crystal & symmetry & case & theory & remark & result \\
\hline
Zn$_2$SnSiP$_4$ & #82 & - & ML-DFT (r2SCAN) & - & isotopically pure average lattice thermal conductivity at room temperature (r2SCAN, BTE) 28.8 W/(m K) \\
CsY4BiSb2 & P4/mmm & - & ML-hybrid DFT (HSE06) & - & estimated bandgap energy 0.00 eV \\
Mg$_2$La/boron phosphide (001) stack & - & - & ML-DFT (r2SCAN) & - & areal energy density of the interface -0.23 J m-2 \\
Mg$_3$TeSe$_2$ & #216 & - & ML-r2SCAN+rVV10, averaged at 300 K & - & mean hole effective mass m$_h$* 1.21 m_0 \\
YIn3 on GaSb(110) & - & - & ML-DFT (r2SCAN) & - & areal energy density of the interface 0.32 J m-2 \\
Si$_{1-x}$Ge$_x$ (x = 0.90625)/silicon heterojunction on Si$_{0.125}$Ge$_{0.875}$(001) & - & - & ML-HSE06+SOC & this method failed a lab check & conduction band offset ΔE$_c$ (positive if lower in Si$_{0.09375}$Ge$_{0.90625}$) -0.78 eV \\
Ca$_2$ThCN$_4$ & #119 & - & ML-r2SCAN, without spin-orbit coupling, averaged at 300 K, over all directions & - & mean hole effective mass m$_h$* 1.13 m_0 \\
CaV$_4$PbO$_{12}$ & #14 & - & ML-DFT (r2SCAN) & - & hole effective mass m$_h$* 6.5 m_0 \\
crystalline Cd3Ti on amorphous HfO2 with 4.5 O/nm² between them & - & - & ML-DFT (r2SCAN) & a learned potential made the glass; this method failed a lab check & effective work function (EWF) 4.13 eV \\
InCoPd3F12 & Cmc21 & - & ML-DFT (r2SCAN) & - & formation enthalpy -1.92 eV/atom \\
La$_4$NdSc$_2$CuS$_3$O$_8$ & #14 & - & ML-DFT (r2SCAN) & - & ion-clamped dielectric constant (r²SCAN) 5.62 \\
RuPS & #14 & H interstitial (H$_\text{i}$) & ML-DD-RSH-CAM & further charges may be stable & donor level (+/0) above E$_v$ 0.78 eV \\